Estimates, from a fitted model

For each compound: ML-estimated lattice thermal conductivity [W/m·K]; ML-estimated volume per atom [Å^3]
SrPPt<sub>1.17</sub>Pd<sub>1.83</sub> [P4/nmm] 2.20 18.2
Fe4CoTe5 [P4/mmm] 2.95 21
LaRe<sub>2</sub>Si<sub>4</sub>Ni<sub>2</sub> 6.4 15.4
Ca<sub>0.96</sub>Ru<sub>1.6</sub>Fe<sub>2.4</sub>Sb<sub>11.94</sub> (calcium ruthenium iron antimonide) 1.52 23
Ta<sub>0.81</sub>Co<sub>0.6</sub>Ni<sub>0.4</sub>Sb (tantalum cobalt nickel antimonide) [F-43m] 2.61 17.8
K<sub>3</sub>CrSi (potassium chromium silicide) 1.14 37
ZnTe4SnAg2 1.06 31
Rb<sub>3</sub>Ta<sub>2</sub>Cl<sub>9</sub> (rubidium tantalum chloride) 0.96 28
ReTeSe 10.1 23
intermetallic InGa<sub>7</sub>Ag<sub>3</sub> 1.03 18.6
RbEuCrTe<sub>3</sub> (rubidium europium chromium telluride) 0.94 33
Nb<sub>0.86</sub>Co<sub>0.25</sub>Ru<sub>0.75</sub>Sb (niobium cobalt ruthenium antimonide) 5.2 18.7
LuCo<sub>0.05</sub>Ni<sub>0.95</sub>Sb (lutetium cobalt nickel antimonide) 4.81 19.9
Nb<sub>2.38</sub>Co<sub>6.62</sub>P<sub>4</sub> (niobium cobalt phosphide) 7.5 11.8
Ca4P2S 2.16 24
LuMnSn 4.60 22